Estimates, from a fitted model

# ML-estimated bulk modulus [GPa]; ML-estimated Debye temperature [K]; ML-estimated hardness [GPa]; ML-estimated volume per atom [Å³]
Co5O18P4Ta, 101 487 7.3 11.55
gadolinium tin sulfide (Gd2Sn2S7), 72 286 3.11 21.7
VNO, 119 542 9.4 11.26
chromium aluminum oxide (Cr2AlO4), 198 661 16.5 9.91
Na24Ba136 intermetallic, 8.7 109 0.419 60.5
As4H4NClO6, 25.0 270 1.63 13.14
CsCu2H3Te2O10, 45.4 303 4.64 12.67
LaCdPd intermetallic, 69 193 3.19 23.7
CoC, 267 633 14.0 8.18
H18K2O9Se, 20.1 326 0.79 9.96
rubidium copper nickel chloride (Rb4CuNi3Cl12), 22.0 192 1.27 24.8
dysprosium tungsten oxide (Dy6WO12), 158 400 8.9 13.57
lanthanum platinum boride (LaPt3B), 163 261 5.2 16.39
Zn0.13Mn0.87O, 144 494 5.3 11.16
Ba2CaIO2, 45.0 213 2.72 25.5
SrRu4Y12 intermetallic (Im-3), 54 222 2.37 27.7
rhenium hydride (ReH2), 187 443 7.6 7.49
F13Li3Sb2, 19.2 305 1.43 12.55
As2Co4S9, 64 360 4.22 17.31
thulium dysprosium osmium oxide (Tm1.94Dy0.06Os4O11), 185 361 9.4 11.93
barium arsenide (BaAs), 35.8 198 2.25 35.7
europium rhenium fluoride (EuReF9), 23.7 206 2.49 14.71
V7Al intermetallic (Pm-3), 164 443 6.6 13.99
EuAs5O14, 65 369 6.2 13.36